To the reader: each result here is what a machine-learned model estimates the named functional would give, not a calculation or measurement. Some random noise has been added.

The entry for the molybdenum interstitial in the interfacial region of TiSi/SiGe(110) (remark: an idealized interface) records the surrogate r2SCAN interfacial segregation energy (energy at the preferred interface site, taking the semiconductor interior as zero) as about -2.5 eV.
We consider substitutional aluminum on the Si site at the interface of a-SiO1.22N0.52 on SiGe(001) (remark: an idealized interface; a learned potential made the glass), for which the surrogate r2SCAN segregation energy (final minus initial energy as the dopant leaves the semiconductor interior for the best interface site) is -0.4 eV.
For the NbGe2 (CrSi2 type)/Si(111) interface with bismuth on a host lattice site (remark: an idealized interface), we find the surrogate r2SCAN segregation energy (dopant energy at the best interface site minus that inside the semiconductor) to be -1.5 eV.
With exchange and correlation described by surrogate r2SCAN, the minimum segregation energy (interface minus semiconductor interior, at the most favourable site) for the N_i defect located at the Si(110)/TaV2 (relaxed from COD 1527465) boundary (remark: an idealized interface) is -2.2 eV.
Here the interfacial segregation energy for carbon at an interstitial site at the interface of Er (hcp) on SiGe(001) (remark: an idealized interface) is given by surrogate r2SCAN as -3.4 eV.
Evaluating the interface segregation energy for zirconium at an interstitial site at the a-Hf0.7Ga0.3O1.85/SiGe3(001) interface (remark: an idealized interface; a learned potential made the glass) with surrogate r2SCAN gives -5.61 eV.
If you need the interfacial dopant segregation energy for substitutional carbon on the Si site at the interface that Si(001) forms with Ti2Ga3 (remark: an idealized interface), surrogate r2SCAN gives -0.86 eV.
Method: surrogate r2SCAN; property: interfacial segregation energy (energy at the preferred interface site, taking the semiconductor interior as zero); structure: a single gold interstitial at the HfC/SiGe(001) interface (remark: an idealized interface); value: -2.8 eV.
What does surrogate r2SCAN give for the dopant segregation energy (positive if the dopant prefers the semiconductor interior to every interface site) of a single magnesium atom replacing Si at the interface of TiAl2 on Si(110) (remark: an idealized interface)? -2.9 eV.
The bulk-to-interface transfer energy (dopant energy at the best interface site minus that in the semiconductor) that surrogate r2SCAN assigns to the Ti_i defect at the a-Sc2O3/Si3Ge(001) interface (remark: an idealized interface; a learned potential made the glass) is about -2.09 eV.
As for the Zr5Ge3/Ge(110) interface with interstitial nickel (remark: an idealized interface), the segregation energy per dopant atom with surrogate r2SCAN comes out at about -2.14 eV.
The table lists the surrogate r2SCAN segregation energy (negative when the best interface site is more stable than a site inside the semiconductor) for the carbon interstitial at the interface of NiAs on SiGe(001) (remark: an idealized interface) as -2.1 eV.
Evaluating the segregation energy (dopant energy at the best interface site minus that inside the semiconductor) for zinc at a site normally held by Si at the interface of ScNi2Ga on Si(110) (remark: an idealized interface) with surrogate r2SCAN gives about -1.86 eV.
For reference, the surrogate r2SCAN minimum segregation energy (interface minus semiconductor interior, at the most favourable site) for GdSi on Ge(110) with tin substituting for Ge at the interface (remark: an idealized interface) is -0.6 eV.
For the zirconium interstitial located at the Si(001)/a-Sc0.9Al0.1O1.5 boundary (remark: an idealized interface; a learned potential made the glass), surrogate r2SCAN gives the energy of segregation (dopant at the optimal interface site minus dopant in the semiconductor) as -3.9 eV.
As for magnesium on the Si sublattice placed at the ZrNi2Si2-on-Si(001) interface (remark: an idealized interface), the dopant segregation energy (best interface site relative to the semiconductor interior, negative if the interface is preferred) with surrogate r2SCAN comes out at -2.8 eV.
The surrogate r2SCAN functional places the segregation energy per dopant atom for a single carbon interstitial at the interface of HfNi2Si2 on Si(111) (remark: an idealized interface) at about -2.2 eV.
